bilayer HfTeS
functional: ML-r2SCAN+rVV10
remark: this method failed a lab check
work of separation: 0.278 J/m²

AlCaAgSe3 (C222_1, No. 20)
functional: ML-DD-RSH-CAM with spin-orbit coupling
predicted band gap: 2.93 eV

NaCd4P3 (R-3m), temperature: 300
functional: ML-r2SCAN
mean lattice thermal conductivity with one isotope of each element at 300 K by the Boltzmann equation in r2SCAN: 0.90 W/(m K)

Pt7OsRu8NiSc15 (R3m, No. 160), (01-12) slab
functional: ML-PBEsol
surface energy: 2.13 J/m2

Os(0001) on Ti-ended Ti2AlC(0001) (211 MAX structure)
functional: ML-r2SCAN+rVV10
remark: this method failed a lab check
work of separation: 6.13 J/m²

Ti(0001) deposited on delafossite-type PdCoO2(01−11)
functional: ML-r2SCAN+rVV10
remark: this method failed a lab check
work of separation: 5.48 J/m²

Al(001) deposited on In2O3(110) (bixbyite type)
functional: ML-r2SCAN+rVV10
remark: this method failed a lab check
work of separation: 1.81 J/m²

Co10Mn17Ge4Si4P (I4/mmm, No. 139)
functional: ML-PBEsol
bulk modulus: 233 GPa

C6H4BrNO (P21/c)
functional: ML-r2SCAN+rVV10
hole mass: 5.2 m_e

Fe5As4 (I4/mmm, No. 139), (1 1 0) slab
functional: ML-r2SCAN
work function: 4.71 eV

GaIn2AlNb12 (P4mm, No. 99)
functional: ML-r2SCAN
plasma frequency: 3.56 eV

AmCa3Ba4O12 (P-1, No. 2)
functional: ML-r2SCAN+U
hole mass: 6.7 m_e

a-Ge–Ti–Si–Te–O (8.7 at.% Ge, 8.7 at.% Ti, 8.3 at.% Si, 7.7 at.% Te and 66.7 at.% O)
functional: ML-r2SCAN
remark: a learned potential made the glass
static dielectric constant: 10.5

a-Al–Si–O–N (31 at.% Al, 8.7 at.% Si, 53.1 at.% O and 7.2 at.% N)
functional: ML-r2SCAN
remark: a learned potential made the glass
static dielectric constant: 8.0

Tl3Cd on amorphous SiO2
functional: ML-r2SCAN
remark: a learned potential made the glass; this method failed a lab check
effective work function: 3.69 eV

TlHgPt (P-62m, No. 189)
functional: ML-r2SCAN
shear modulus: 16.4 GPa

Sn12Ni2Fe (P3m1, No. 156)
functional: ML-vdW-DF3-opt2
predicted band gap: 0.00 eV

VTi3P2 (Cmcm, No. 63)
functional: ML-HSE06
predicted band gap: 0.00 eV

Au6Bi2Ti12Mg3 (R-3m, No. 166)
functional: ML-r2SCAN
bulk modulus: 111 GPa

PaCu2K2S4 (C2/m, No. 12)
functional: ML-r2SCAN
hole mass: 5.2 m_e

a-Ti–P–Al–O (14.4 at.% Ti, 11.1 at.% P, 7.2 at.% Al and 67.3 at.% O)
functional: ML-r2SCAN+rVV10
remark: a learned potential made the glass
Young's modulus: 82 GPa

In2MgSiN4 (C2, No. 5)
functional: ML-r2SCAN
electron effective mass: 0.238 m_e

single-layer PdS2/TiS2
functional: ML-r2SCAN+rVV10 with HSE06 band edges
remark: this method failed a lab check
electron barrier: 1.59 eV

Na3HfAg18Cl32 (C2/c)
functional: ML-r2SCAN+rVV10
formation energy: -0.94 eV/atom